Machine-learning estimates, not calculations

We ran estimated HSE06 on Ag on Zn's site next to La on Ga's site in InGaZnO4 (space group P2/m) (an ordered alloy) and found that its binding energy (attraction positive) for Ag_Zn(+1) + La_Ga(+1) → Ag_Zn–La_Ga(+2) is 0.04 eV.

We ran surrogate HSE06 on substitutional Mo on the Ga site with substitutional Be on the Ga site as its nearest neighbour in β-Ga2O3 (space group C2/m) and found that its binding energy associated with Be_Ga(-1) + Mo_Ga(+3) → Be_Ga–Mo_Ga(+2) is 1.4 eV.

When C on Ga's site next to Ta on Ga's site in wurtzite GaN is calculated with surrogate HSE06, the Fermi-level-dependent binding energy at the conduction band's bottom is 1.12 eV.

We ran ML-HSE06 on a single Li interstitial and an extra Li atom between lattice sites on neighbouring sites in alpha-Ge and found that its energy released by the reaction Li_i(+1) + Li_i(+1) + 2 e⁻ → Li_i–Li_i(0) is 0 eV.